Surrogate-model predictions

Task: estimate the ML-predicted DFT-HSE06 result for a boron substitutional on indium paired with a tin substitutional on indium (BIn–SnIn) in ZB InP.
Answer: binding energy for neutral pair from neutral constituents (positive if bound) -0.03 eV

Q: What does ML-estimated DFT-HSE06 give for a boron substitutional on aluminum paired with a zinc substitutional on aluminum (BAl–ZnAl) in theta-Al₂O₃?
A: The binding energy for EF at the CBM (positive if bound) is 0.14 eV.

Q: What does estimated DFT-HSE06 give for a chlorine substitutional on nitrogen paired with a sulfur substitutional on nitrogen (ClN–SN) in h-BN?
A: The binding energy for EF at the VBM (positive if bound) is -1.78 eV.

Task: estimate the estimated DFT-HSE06 result for a lutetium substitutional on tungsten paired with a magnesium substitutional on tungsten (LuW–MgW) in 2H-WSe₂ in P6₃/mmc, hexagonal.
Answer: binding energy for neutral pair from neutral constituents (positive if bound) 1.31 eV

Q: What does estimated DFT-HSE06 give for the gallium vacancy paired with nitrogen in an interstitial position (V(Ga)–Nᵢ) in β-Ga₂O₃?
A: The binding energy for V(Ga)⁻¹ + Nᵢ⁺² → (V(Ga)-Nᵢ)⁺¹ (positive if bound) is 3.74 eV.

Task: estimate the ML-predicted DFT-HSE06 result for a calcium substitutional on silicon paired with a tungsten substitutional on silicon (CaSi–WSi) in sinoite (Si₂N₂O).
Answer: binding energy for Ca(Si)⁻¹ + W(Si)⁺² → (Ca(Si)-W(Si))⁺¹ (positive if bound) 2.01 eV

Task: estimate the estimated DFT-HSE06 result for a gallium substitutional on oxygen paired with potassium in an interstitial position (Ga(O)–Kᵢ) in bixbyite In₂O₃.
Answer: binding energy for neutral pair from neutral constituents (positive if bound) 1.05 eV

Task: estimate the surrogate DFT-HSE06 result for interstitial Fe next to interstitial Na in diamond cubic Si in Fd-3m.
Answer: binding energy for EF at the CBM (positive if bound) 0.15 eV

Task: estimate the estimated DFT-HSE06 result for a gallium substitutional on silicon paired with hydrogen in an interstitial position (Ga(Si)–Hᵢ) in low quartz (SiO₂).
Answer: binding energy for EF at midgap (positive if bound) 1.81 eV

Q: What does surrogate DFT-HSE06 give for a lutetium substitutional on hafnium paired with a tantalum substitutional on hafnium (LuHf–TaHf) in polar orthorhombic HfO₂ in Pca2₁, orthorhombic?
A: The binding energy for EF at the CBM (positive if bound) is -0.5 eV.

Task: estimate the surrogate DFT-HSE06 result for a selenium antisite on the zinc site paired with interstitial zinc (Se(Zn)–Znᵢ) in zinc blende ZnSe.
Answer: binding energy for Se(Zn)⁰ + Znᵢ⁰ → (Se(Zn)-Znᵢ)⁰ (positive if bound) 2.45 eV

Q: What does ML-predicted DFT-HSE06 give for a calcium substitutional on hafnium paired with a titanium substitutional on hafnium (CaHf–TiHf) in ordered Hf₀.₅Zr₀.₅O₂ in Pc, monoclinic (atomically ordered alloy)?
A: The binding energy for neutral pair from neutral constituents (positive if bound) is 0.47 eV.